| crystal | space group | theory | predicted band gap [eV] |
|---|---|---|---|
| Co1 Ru8 | I4/mmm, #139 | ML-r²SCAN+rVV10 | 0.0 |
| As4 Nb5 | P6$_3$/mcm, #193 | ML-r2SCAN | 0.0 |
| K3RbTl2Sn6 | C2/m | ML-r2SCAN | 0.5 |
| Mn3 Mo1 N4 | Imm2, #44 | ML-r2SCAN | 0.1 |
| Sc1 Sn4 Ti2 | I4/mmm, #139 | ML-r2SCAN | 0.0 |
| CrInSnRuSe4 | C2 | ML-r2SCAN | 0.0 |
| Al4 Co5 Hf1 | P4/mmm, #123 | ML-r2SCAN | 0.0 |
| In2 Se5 Si1 | Pnnm, #58 | ML-r²SCAN+rVV10 | 1.2 |